- NdPt2Ge2 in P4/nmm, (201) surface: ML-r2SCAN+rVV10 E_surf 1.45 J m-2
- Co0.44Ca0.29Sn0.27 glass: ML-r2SCAN (remark: a learned potential made the glass) mass density (ρ) 5.25 g/cm3